Predictions of a model fitted to DFT for possibly hypothetical materials (not first-principles results):

Calculations on SiYON glass (25.7 at.% Si, 13.8 at.% Y, 37.5 at.% O and 23 at.% N) with an ML model of a learned potential yield a ρ_mass of 3.70 g cm⁻³.